amorphous 90SiO2·10MgO was studied in ML-r2SCAN (remark: a learned potential made the glass), where its energy of formation (E_form) equals -2.91 eV atom⁻¹.
Within ML-r2SCAN, amorphous Si45Sc43Sr12 oxide (remark: a learned potential made the glass) is found to have an energy of formation (E_form) of -3.31 eV atom⁻¹.
amorphous Sr0.53Si0.37Y0.1O1.033N0.258 was studied in ML-r2SCAN (remark: a learned potential made the glass), where its energy of formation (E_form) equals -2.80 eV atom⁻¹.
amorphous Sc37Sb33Al30 oxide was studied in ML-r2SCAN (remark: a learned potential made the glass), where its energy of formation (E_form) equals -2.81 eV atom⁻¹.
amorphous Ga29S71 was studied in ML-r2SCAN+D3 (remark: a learned potential made the glass), where its energy of formation (E_form) equals -0.41 eV atom⁻¹.
amorphous Si62Al24Sc14 oxide was studied in ML-r2SCAN (remark: a learned potential made the glass), where its energy of formation (E_form) equals -3.05 eV atom⁻¹.
Within ML-r2SCAN, SiTaON glass (32.2 at.% Si, 1.7 at.% Ta, 60.8 at.% O and 5.3 at.% N) (remark: a learned potential made the glass) is found to have an energy of formation (E_form) of -2.73 eV atom⁻¹.
Within ML-r2SCAN, amorphous 61.1SiO2·22.2Al2O3·11.8Y2O3·4.9La2O3 (remark: a learned potential made the glass) is found to have an energy of formation (E_form) of -3.20 eV atom⁻¹.
Within ML-r2SCAN, amorphous La54Se32Ta14 oxynitride with 37% N (remark: a learned potential made the glass) is found to have an energy of formation (E_form) of -2.33 eV atom⁻¹.
Within ML-r2SCAN, amorphous 46.9Al2O3·30.1Ta2O5·23TeO2 (remark: a learned potential made the glass) is found to have an energy of formation (E_form) of -2.84 eV atom⁻¹.
amorphous Si0.54La0.39Ti0.07O1.547N0.172 was studied in ML-r2SCAN (remark: a learned potential made the glass), where its energy of formation (E_form) equals -3.09 eV atom⁻¹.
amorphous Ge15Si14Te16S55 was studied in ML-r2SCAN+D3 (remark: a learned potential made the glass), where its energy of formation (E_form) equals -0.35 eV atom⁻¹.
amorphous Si0.6Sr0.23Y0.17O0.932N0.502 was studied in ML-r2SCAN (remark: a learned potential made the glass), where its energy of formation (E_form) equals -2.49 eV atom⁻¹.
Within ML-r2SCAN+D3, amorphous Si21Te52Se27 (remark: a learned potential made the glass) is found to have an energy of formation (E_form) of -0.09 eV atom⁻¹.
amorphous Ge27Si25Se39S9 was studied in ML-r2SCAN+D3 (remark: a learned potential made the glass), where its energy of formation (E_form) equals -0.17 eV atom⁻¹.
Within ML-r2SCAN+D3, amorphous Si3As15Sb6Se76 (remark: a learned potential made the glass) is found to have an energy of formation (E_form) of -0.03 eV atom⁻¹.
amorphous 80.2SiO2·13.2La2O3·6.6Sc2O3 was studied in ML-r2SCAN (remark: a learned potential made the glass), where its energy of formation (E_form) equals -3.18 eV atom⁻¹.
Within ML-r2SCAN+D3, amorphous As23Se53S24 (remark: a learned potential made the glass) is found to have an energy of formation (E_form) of 0.02 eV atom⁻¹.
amorphous S59Y41 oxynitride with 9% N was studied in ML-r2SCAN (remark: a learned potential made the glass), where its energy of formation (E_form) equals -2.68 eV atom⁻¹.
amorphous Si0.6Mg0.29Ti0.11O1.022N0.459 was studied in ML-r2SCAN (remark: a learned potential made the glass), where its energy of formation (E_form) equals -2.32 eV atom⁻¹.
Within ML-r2SCAN, amorphous Sb79Al14Y7 oxide (remark: a learned potential made the glass) is found to have an energy of formation (E_form) of -2.05 eV atom⁻¹.
Within ML-r2SCAN, amorphous Sr0.6Si0.3Ta0.1O1.147N0.202 (remark: a learned potential made the glass) is found to have an energy of formation (E_form) of -2.88 eV atom⁻¹.
Within ML-r2SCAN+D3, amorphous Mn21Si9Te70 (remark: a learned potential made the glass) is found to have an energy of formation (E_form) of -0.16 eV atom⁻¹.
Within ML-r2SCAN, amorphous Sr0.53Si0.3Ta0.17O1.23N0.217 (remark: a learned potential made the glass) is found to have an energy of formation (E_form) of -2.88 eV atom⁻¹.
Within ML-r2SCAN, amorphous Sb86La14 oxide (remark: a learned potential made the glass) is found to have an energy of formation (E_form) of -1.99 eV atom⁻¹.
Within ML-r2SCAN+D3, amorphous Ge30Si14Se27S29 (remark: a learned potential made the glass) is found to have an energy of formation (E_form) of -0.30 eV atom⁻¹.
Within ML-r2SCAN, amorphous Al0.55Si0.45O1.191N0.356 (remark: a learned potential made the glass) is found to have an energy of formation (E_form) of -2.53 eV atom⁻¹.
Within ML-r2SCAN, amorphous Si0.54Sc0.46O0.904N0.578 (remark: a learned potential made the glass) is found to have an energy of formation (E_form) of -2.48 eV atom⁻¹.
Within ML-r2SCAN, amorphous 75SiO2·20La2O3·5Al2O3 (remark: a learned potential made the glass) is found to have an energy of formation (E_form) of -3.22 eV atom⁻¹.
amorphous 66.7SiO2·29.3Al2O3·4Ta2O5 was studied in ML-r2SCAN (remark: a learned potential made the glass), where its energy of formation (E_form) equals -2.98 eV atom⁻¹.
Within ML-r2SCAN, amorphous Si63Al37 oxynitride with 17% N (remark: a learned potential made the glass) is found to have an energy of formation (E_form) of -2.60 eV atom⁻¹.
Within ML-r2SCAN+D3, amorphous Ga20Ge25As23S32 (remark: a learned potential made the glass) is found to have an energy of formation (E_form) of -0.25 eV atom⁻¹.